Machine-learning estimates, not calculations

[ML-estimated HSE06] HfO2 (space group Pca21), Al_Hf-Lu_Hf pair (remark: shallow levels aren't counted): location of ε(+1/0) above the valence band edge = 0.5 eV
[ML-estimated HSE06] monoclinic ZrO₂, Zr-site Mg paired with vanadium at an interstitial site: E_bind (Fermi level at the host's own trapped hole's level, energy released on pairing) = 0.36 eV
[ML-estimated HSE06] 4H-SiC, Cl on C's site next to interstitial Cr: neutral-state association energy = 1.58 eV
[ML-HSE06] α-Al2O3, complex of C on the Al site and Ta on the Al site: binding energy (positive if they attract) (C_Al(-3) + Ta_Al(0) → C_Al–Ta_Al(-3)) = 3.27 eV